Surrogate-model predictions

Calculations on CoSi(110) on ZrW2(110) with ML-r²SCAN+rVV10 yield a work per unit area to separate the interface into two free surfaces of 4.87 J m-2.

Calculations on NbPd3(001) on Fe3Si(100) with ML-r²SCAN+rVV10 yield a work per unit area to separate the interface into two free surfaces of 5.59 J m-2.

With ML-r²SCAN+rVV10, we obtain for MgCu2(100) on Ge(111) (remark: this method failed a lab check: work of separation) a work per unit area to separate the interface into two free surfaces of 2.14 J m-2.

With ML-r²SCAN+rVV10, we obtain for Zn(0001) on Fe3Al2Si4(001) a work per unit area to separate the interface into two free surfaces of 2.33 J m-2.